ML estimates for real and hypothetical materials (not first-principles results)

crystal	symmetry	case	functional	remark	result
LuAgSe2	P6_3/mmc	-	ML-r2SCAN	-	highest infrared-active longitudinal optical mode frequency 218 cm^-1
RbNiFe(PO4)2	P21/c	-	ML-r²SCAN+U shifted to the HSE06 gap	-	estimated energy difference ΔE (absorption onset minus band gap) 0.047 eV
BaNb2O6	P4/mmm	at 300 K	ML-r2SCAN	-	LTC along the c-axis 4.5 W m-1 K-1
Sn(SeO3)2	P21/c	-	ML-r2SCAN	-	electron DOS effective mass 1.03 m₀
RbMg4AlTe9P5	P2_1/c	-	ML-r²SCAN and r²SCAN+rVV10	-	refraction index 2.72
Ca3TeSe2	P-3m1	-	ML-r²SCAN and r²SCAN+rVV10	-	highest infrared-active longitudinal optical mode frequency 260 cm^-1
Sr2Ga2GeO7	P2_1	-	ML-r²SCAN shifted to the HSE06 gap	-	direct-transition absorption coefficient α(589 nm) 0.0 per μm
BaSr3Cr4Pd4O24	Pna2_1	-	ML-r2SCAN	-	E(next same-spin CB) − E(lowest CB) 0.00 eV
In2SiAuH6	I4/mmm	-	ML-r2SCAN	-	estimated min. direct gap 1.13 eV
Ba2Si4SnGePd4W	P2_1/m	-	ML-r2SCAN	-	ρ × λ (worst axis) 70 ×10⁻¹⁶ Ω m²
Zr2Ti4AlNb2	P-1	-	ML-r2SCAN	-	unscreened Drude plasma energy 2.30 eV
Al0.8125Ga0.1875N/In0.3125Al0.6875N on GaN(0001)	-	-	ML-HSE06 + SOC	-	estimated bandgap of In0.3125Al0.6875N 2.96 eV
Ca3Ge2F10	P4bm	-	ML-r2SCAN	-	formation energy per atom including spin-orbit coupling -3.39 eV per atom
MnNb4AlAtC	I-4m2	-	ML-r2SCAN	-	Im ε_inter at ħω = 5 eV 9.7
Sr2ScAsO6	Fm-3m	-	ML-r2SCAN	-	universal anisotropy index (5G_V/G_R + K_V/K_R − 6) 0.056
Rb2PbV2O8	R-3m	-	ML-r2SCAN	-	elastic stiffness constant C12 35 GPa
ErNi24B3Mo4	Fm-3m	-	ML-r2SCAN	-	Im ε_inter at ħω = 1.5 eV 40.1
TcCo2Pt	Cmcm	-	ML-r2SCAN	-	reflectance at 450 nm 68.1 %
Ca3Ag2Zn	P4/mmm	-	ML-r2SCAN	-	real dielectric function ε_1(633 nm) -6.0
Li3BO3	P21/c	N on O's site, in the growth that favours it most	ML-r²SCAN with HSE06 band edges	further charges may be stable	defect formation energy ΔH_D,q (q = -1, E_F = E_V) 5.32 eV
Dy4VSb3O16	P222_1	-	ML-r2SCAN	-	lower limit of lattice thermal conductivity 1.25 W m-1 K-1
HgC10N2H8I2	Cmmm	-	ML-r²SCAN+rVV10 and r²SCAN	-	ΣI_IR 1562 km/mol
Cs6Li3V3Cd2S12O2	P1	-	ML-r²SCAN shifted to the HSE06 gap	-	reciprocal dispersive power 8.5
Cs2LaTa6O3F15	P-31c	-	ML-r²SCAN+rVV10	-	V/N 15.8 A^3/atom